ML-r2SCAN and r2SCAN+rVV10 predicts that B2 S5 Sn2 in C2/c, #15 has a static ε_r of 22.1.
ML-r2SCAN with HSE06 band edges gives interstitial O in SrBe2Si2O7 in Pmn21 (remark: further charges may be stable) an E(-1/0) - E_VBM of 3.35 eV.
ML-r²SCAN predicts that N2 Ti1 Zr1 in F-43m, #216 has a predicted band gap of 0.00 eV.
an ML model of a dielectric-dependent hybrid with spin–orbit coupling predicts that the junction between Sr0.5Ba0.5HfO3 and SrSn0.25Hf0.75O3 on a (001) YScO3 substrate (remark: this method failed a lab check) has a CBO (SrHf0.75Sn0.25O3 − Ba0.5Sr0.5HfO3) of 0.64 eV.
ML-r2SCAN+rVV10 gives a (211) slab of Ac2 Ce2 O7 in Fd-3m, #227 an E_vac − E_VBM of 4.51 eV.
ML-r2SCAN+rVV10 gives Si0.66Ca0.34O0.762N0.599 glass (remark: a learned potential made the glass) an energy of formation of -2.28 eV/atom.
ML-r²SCAN gives Al1 Cu1 Ga3 Hf3 In2 Ir2 in P4/nmm, #129 a modulus of elasticity in shear of 65 GPa.
ML-r2SCAN+rVV10 predicts that Bi5 Ca8 Sb1 in I-4, #82 has an incompressibility of 38.1 GPa.